Crystal	Symmetry	System	Theory	Remark	Result
(WO3)0.675(La2O3)0.325 glass	-	-	ML-r²SCAN+rVV10	a learned potential made the glass	mass density ρm 6.3 g/cm³
Ti2GeO5	P21/c	neutral O vacancy, O-rich	ML-r²SCAN+U	-	E_f 4.9 eV
AsBSi2	I-42d	-	ML-r2SCAN meta-GGA	-	isotropic average of the lattice thermal conductivity tensor at 300 K without isotopic disorder (phonon Boltzmann equation, r2SCAN meta-GGA) 104 W/(m·K)
ErHg2LiN2Ti3	Cm	-	ML-r2SCAN meta-GGA	-	incompressibility 116 GPa
Ga4LaO12Pr3	Pm	-	ML-r2SCAN meta-GGA	-	ΔEf -2.9 eV per atom
Ti	Im-3m	gallium dissolved at low concentration	ML-r2SCAN meta-GGA	-	solution energy E_sol (elemental solute reference) -1.2 eV
FLuTe	P-6m2	-	ML-r2SCAN meta-GGA	-	incompressibility 77 GPa
InLaNiO6Ru	P21	-	ML-r²SCAN+U	-	modulus of elasticity in shear 64 GPa
Al2CNi2Y	I4/mmm	-	ML-r2SCAN meta-GGA	-	mean linear CTE at 300 K 9 ppm/K
amorphous Ta79Co13B6Hf2	-	-	ML-r2SCAN meta-GGA	a learned potential made the glass	mass density ρm 15.4 g/cm³
ZnS (001) contacted by Nb2AlC	-	-	ML-r²SCAN with HSE06 band edges	this method failed a lab check	n-type SBH 1.0 eV
AlO4V	P2/c	-	ML-r²SCAN+U	-	predicted band-gap energy 1.9 eV